These calculated values have been blurred a little, so none is exact.

With the approximate r2SCAN+rVV10 functional, the separation work for F-43m zinc sulfide (110)/Pnma germanium selenide (001) works out to about 0.66 J/m².
In approximate r2SCAN+rVV10, the separation work associated with R-3m Ba2NF(10-11)/R-3m barium hexafluorogermanate (01-12) is about 0.79 J/m².
[approximate r2SCAN+rVV10] The separation work for P3121 Te(10-10) on C2/c Bi2Se3O10(11-1) is about 0.25 J/m².
Going by approximate r2SCAN+rVV10, the separation work for R-3c lanthanum aluminate (11-20)/R3m germanium telluride (11-20) should be 0.73 J/m².
Approximate r2SCAN+rVV10 | P4/mmm CoPt(001)/P-6m2 tungsten mononitride (10-12) | separation work | about 4.9 J/m²
Result for Fm-3m LaSe(100) on R-3m KLaTe2(10-14) (remark: this method failed a lab check: work of separation), approximate r2SCAN+rVV10 level, separation work: 0.92 J/m².
Entry for tungsten(110)/Ti-terminated titanium aluminum carbide 312 (0001) (312 MAX structure): approximate r2SCAN+rVV10 ideal work of separation (W_sep) = about 5.6 J/m².
As for osmium(0001)/dimolybdenum carbide (110) (ζ-Fe2N structure), the ideal work of separation (W_sep) with approximate r2SCAN+rVV10 comes out at 4.97 J/m².
